Machine-learning estimates for materials that may not exist (not simulated directly)

ML-r2SCAN predicts that tetragonal Ta2Rh5SiC2 [P4/mbm] has an interband ε2 (0.75 eV) of 35.6. ML-r2SCAN gives tetragonal Ta6W5Sn2 [P4/mmm] an interband ε2 (0.75 eV) of 46.2. ML-r2SCAN predicts that ScTi3MoIr [Immm] has an interband ε2 (0.75 eV) of 44.0. ML-r2SCAN predicts that VFe3Al4 [I4/mmm] has an interband ε2 (0.75 eV) of 40.5. ML-r2SCAN gives Ti4SiN2 [Cmcm] an interband ε2 (0.75 eV) of 50.2. ML-r2SCAN predicts that Mg4Ni7Ge6 [Im-3m] has an interband ε2 (0.75 eV) of 42.8. ML-r2SCAN predicts that rhombohedral CrAsSe2 [R-3m] has an interband ε2 (0.75 eV) of 6.7. ML-r2SCAN predicts that orthorhombic Sr2Pt3Ge4Al [Immm] has an interband ε2 (0.75 eV) of 40.3. ML-r2SCAN gives tetragonal Ta5Nb4Si [P4/mmm] an interband ε2 (0.75 eV) of 67. ML-r2SCAN predicts that cubic YRh2V [Fm-3m] has an interband ε2 (0.75 eV) of 53. ML-r2SCAN predicts that MoMnP [P-62m] has an interband ε2 (0.75 eV) of 53. ML-r2SCAN predicts that orthorhombic Ti2Ni2Au [Cmcm] has an interband ε2 (0.75 eV) of 40.5. ML-r²SCAN+rVV10 predicts that monoclinic Ba3Cd2Sc4 [C2/m] has an interband ε2 (0.75 eV) of 40.5. ML-r2SCAN gives tetragonal LaCoAuSi2 [P4/nmm] an interband ε2 (0.75 eV) of 36.0. ML-r2SCAN gives tetragonal LaBe6Ga2 [P4/mmm] an interband ε2 (0.75 eV) of 33.0. ML-r2SCAN gives Y3Pd2Ag7 [R-3m] an interband ε2 (0.75 eV) of 58.